Estimated by a model fitted to DFT

Q: What does surrogate r²SCAN+rVV10 give for I4/mmm NbPd3(001) on Pm-3m VTc(110)?
A: The interface separation energy is 5.05 J m⁻².

Q: What does surrogate r²SCAN+rVV10 give for Cmcm YGe(010) on Pm-3m LaPd3(111)?
A: The interface separation energy is 2.16 J m⁻².